{"compound": "trigonal Ti6O(0001)/hexagonal AlN(10-10) interface", "method": "ML-r2SCAN+rVV10 with HSE06 band edges", "remark": "this method failed a lab check", "electron barrier height [eV]": 2.39}
{"compound": "tetragonal Hf5Te4(100)/rhombohedral MoS2(0001) interface", "method": "ML-r2SCAN+rVV10 with HSE06 band edges", "remark": "this method failed a lab check", "electron barrier height [eV]": 0.38}
{"compound": "Im-3m Fe(110) on R3m InAlMgO4(11-20)", "method": "ML-r2SCAN+rVV10 with HSE06 band edges", "remark": "this method failed a lab check", "electron barrier height [eV]": 0.72}
{"compound": "P63/mmc Ru(0001) on P63/mmc YCuO2(10-10)", "method": "ML-r2SCAN+rVV10 with HSE06 band edges", "remark": "this method failed a lab check", "electron barrier height [eV]": 2.05}
{"compound": "P6/mmm TaB2(0001) on P4mm BaTiO3(210)", "method": "ML-r2SCAN+rVV10 with HSE06 band edges", "remark": "this method failed a lab check", "electron barrier height [eV]": 0.13}
{"compound": "tetragonal InBi(102)/B1 MgO(100) interface", "method": "ML-r2SCAN+rVV10 with HSE06 band edges", "remark": "this method failed a lab check", "electron barrier height [eV]": 4.07}
{"compound": "Fm-3m Au(111) on Pm-3m CsAu(110)", "method": "ML-r2SCAN+rVV10 with HSE06 band edges", "remark": "this method failed a lab check", "electron barrier height [eV]": 0.30}
{"compound": "Pm-3m NbIr3(100) on I4/mmm Ba4As2O(001)", "method": "ML-r2SCAN+rVV10 with HSE06 band edges", "remark": "this method failed a lab check", "electron barrier height [eV]": -0.06}
{"compound": "fcc Cu(100)/trigonal La2O3(0001) interface", "method": "ML-r2SCAN+rVV10 with HSE06 band edges", "remark": "this method failed a lab check", "electron barrier height [eV]": 2.02}
{"compound": "α-Ti3AlC2(0001)/monoclinic BiScO3(010) interface", "method": "ML-r2SCAN+rVV10 with HSE06 band edges", "remark": "this method failed a lab check", "electron barrier height [eV]": 0.83}
{"compound": "I4/mmm TaNi2(001) on P42/nmc HfO2(001)", "method": "ML-r2SCAN+rVV10 with HSE06 band edges", "remark": "this method failed a lab check", "electron barrier height [eV]": 1.83}
{"compound": "Pm-3m ScPt3(100) on R3m GeTe(11-20)", "method": "ML-r2SCAN+rVV10 with HSE06 band edges", "remark": "this method failed a lab check", "electron barrier height [eV]": 0.64}
{"compound": "R32 Ni3S2(01-12) on Pnnm OsAs2(001), fit 2", "method": "ML-r2SCAN+rVV10 with HSE06 band edges", "remark": "this method failed a lab check", "electron barrier height [eV]": 0.77}
{"compound": "Im-3m Cr(100) on Fd-3m La2Hf2O7(110)", "method": "ML-r2SCAN+rVV10 with HSE06 band edges", "remark": "this method failed a lab check", "electron barrier height [eV]": 1.73}
{"compound": "tetragonal CoPt(100)/tetragonal ZnF2(110) interface", "method": "ML-r2SCAN+rVV10 with HSE06 band edges", "remark": "this method failed a lab check", "electron barrier height [eV]": 1.52}
{"compound": "NaCl-type InTe(100)/cubic Ge(111) interface, lattice match 3", "method": "ML-r2SCAN+rVV10 with HSE06 band edges", "remark": "this method failed a lab check", "electron barrier height [eV]": 0.67}
{"compound": "MgCu2-type ScNi2(100)/BeBi2O4(100) [C2/m] interface", "method": "ML-r2SCAN+rVV10 with HSE06 band edges", "remark": "this method failed a lab check", "electron barrier height [eV]": 0.40}
{"compound": "Pm-3m NdCd(110) on R-3m RbHoSe2(10-14)", "method": "ML-r2SCAN+rVV10 with HSE06 band edges", "remark": "this method failed a lab check; 4f levels left out", "electron barrier height [eV]": 0.34}
{"compound": "hexagonal Pt2B(0001)/B1 KF(100) interface", "method": "ML-r2SCAN+rVV10 with HSE06 band edges", "remark": "this method failed a lab check", "electron barrier height [eV]": 4.21}
{"compound": "hexagonal Ti2AlC(0001)/monoclinic ZrO2(11-1) interface", "method": "ML-r2SCAN+rVV10 with HSE06 band edges", "remark": "this method failed a lab check", "electron barrier height [eV]": 0.75}
{"compound": "cubic YB6(111)/antifluorite Be2C(111) interface", "method": "ML-r2SCAN+rVV10 with HSE06 band edges", "remark": "this method failed a lab check", "electron barrier height [eV]": 1.19}
{"compound": "Pm-3m VTc(111) on I-4 Cu2ZnSnSe4(100)", "method": "ML-r2SCAN+rVV10 with HSE06 band edges", "remark": "this method failed a lab check", "electron barrier height [eV]": 0.13}
{"compound": "tetragonal TaO2(110)/monoclinic Ga2Se3(010) interface", "method": "ML-r2SCAN+rVV10 with HSE06 band edges", "remark": "this method failed a lab check", "electron barrier height [eV]": 0.75}
{"compound": "tetragonal Zr2Si(211)/cubic Ar(100) interface", "method": "ML-r2SCAN+rVV10 with HSE06 band edges", "remark": "this method failed a lab check", "electron barrier height [eV]": 3.01}